Q: What does ML-r2SCAN+rVV10 give for amorphous Ta42Ga36Bi22 oxide (remark: a learned potential made the glass)?
A: The Young's modulus is 77 GPa.

Q: What does ML-r2SCAN+rVV10 give for non-crystalline AlZrON (34.6 at.% Al, 9.2 at.% Zr, 28.1 at.% O and 28.1 at.% N) (remark: a learned potential made the glass)?
A: The Young's modulus is 178 GPa.

Task: estimate the ML-r2SCAN+rVV10 result for non-crystalline Si-N-O (38 at.% N and 7 at.% O, balance Si, ρ = 2.326 g/cm³) (remark: a learned potential made the glass).
Answer: Young's modulus 137 GPa

Q: What does ML-r2SCAN+rVV10 give for non-crystalline SiC0.562 (ρ = 2.324 g/cm³) (remark: a learned potential made the glass)?
A: The Young's modulus is 152 GPa.

Task: estimate the ML-r2SCAN+rVV10 result for non-crystalline IGTO (Sn:In:Ga = 42:36:22) (remark: a learned potential made the glass).
Answer: Young's modulus 120 GPa

Q: What does ML-r2SCAN+rVV10 give for non-crystalline Sb-Se-Te-Ge (10 at.% Se, 10 at.% Te and 6 at.% Ge, balance Sb) (remark: a learned potential made the glass)?
A: The Young's modulus is 29.2 GPa.

Q: What does ML-r2SCAN+rVV10 give for amorphous Hf86Al8Zr6 oxide (remark: a learned potential made the glass)?
A: The Young's modulus is 152 GPa.

Q: What does ML-r2SCAN+rVV10 give for non-crystalline aluminum zirconium silicon oxide (Zr/(Al+Zr+Si) = 0.35, Si/(Al+Zr+Si) = 0.17) (remark: a learned potential made the glass)?
A: The Young's modulus is 127 GPa.

Q: What does ML-r2SCAN+rVV10 give for non-crystalline barium bismuth oxide (Ba0.88Bi0.12O1.06) (remark: a learned potential made the glass)?
A: The Young's modulus is 36.6 GPa.

Task: estimate the ML-r2SCAN+rVV10 result for amorphous B67O15C11N7 at 2.025 g/cm³ (remark: a learned potential made the glass).
Answer: Young's modulus 187 GPa

Q: What does ML-r2SCAN+rVV10 give for non-crystalline Se-S-P (14 at.% S and 8 at.% P, balance Se) (remark: a learned potential made the glass)?
A: The Young's modulus is 11.6 GPa.

Task: estimate the ML-r2SCAN+rVV10 result for non-crystalline tantalum lead oxide (Pb/(Ta+Pb) = 0.32) (remark: a learned potential made the glass).
Answer: Young's modulus 60 GPa

Q: What does ML-DFT-r2SCAN give for a-Ni-B-Bi (31 at.% B and 7 at.% Bi, balance Ni) (remark: a learned potential made the glass; the modulus is about 15% above a fully relaxed glass's)?
A: The Young's modulus is 124 GPa.

Task: estimate the ML-r2SCAN+rVV10 result for non-crystalline Ge-Se-Te-Sb (24 at.% Se, 12 at.% Te and 10 at.% Sb, balance Ge) (remark: a learned potential made the glass).
Answer: Young's modulus 38.8 GPa

Q: What does ML-r2SCAN+rVV10 give for amorphous Pb49Si33Ge18 oxide (remark: a learned potential made the glass)?
A: The Young's modulus is 41.2 GPa.

Task: estimate the ML-r2SCAN+rVV10 result for non-crystalline Al-H (12 at.% H, balance Al, ρ = 2.335 g/cm³) (remark: a learned potential made the glass).
Answer: Young's modulus 102 GPa

Q: What does ML-r2SCAN+rVV10 give for non-crystalline AlON (43.2 at.% Al, 40.9 at.% O and 15.9 at.% N) (remark: a learned potential made the glass)?
A: The Young's modulus is 185 GPa.

Task: estimate the ML-r2SCAN+rVV10 result for non-crystalline H-P-N (44 at.% P and 6 at.% N, balance H, ρ = 1.798 g/cm³) (remark: a learned potential made the glass).
Answer: Young's modulus 35.6 GPa

Q: What does ML-r2SCAN+rVV10 give for non-crystalline CaAlSiON (18.8 at.% Ca, 13.9 at.% Al, 12.1 at.% Si, 38.1 at.% O and 17.1 at.% N) (remark: a learned potential made the glass)?
A: The Young's modulus is 108 GPa.

Q: What does ML-r2SCAN+rVV10 give for non-crystalline hafnium aluminum tungsten oxide (Al/(Hf+Al+W) = 0.25, W/(Hf+Al+W) = 0.13) (remark: a learned potential made the glass)?
A: The Young's modulus is 125 GPa.

Task: estimate the ML-r2SCAN+rVV10 result for amorphous Sn60Ga29Al11 oxide (remark: a learned potential made the glass).
Answer: Young's modulus 134 GPa

Task: estimate the ML-r2SCAN+rVV10 result for non-crystalline germanium tin indium hafnium oxide (Sn/(Ge+Sn+In+Hf) = 0.3, In/(Ge+Sn+In+Hf) = 0.24, Hf/(Ge+Sn+In+Hf) = 0.13) (remark: a learned potential made the glass).
Answer: Young's modulus 106 GPa

Task: estimate the ML-r2SCAN+rVV10 result for non-crystalline tin indium zirconium oxide (In/(Sn+In+Zr) = 0.31, Zr/(Sn+In+Zr) = 0.22) (remark: a learned potential made the glass).
Answer: Young's modulus 123 GPa

Task: estimate the ML-r2SCAN+rVV10 result for non-crystalline SiZrON (30.2 at.% Si, 6.2 at.% Zr, 45.2 at.% O and 18.4 at.% N) (remark: a learned potential made the glass).
Answer: Young's modulus 112 GPa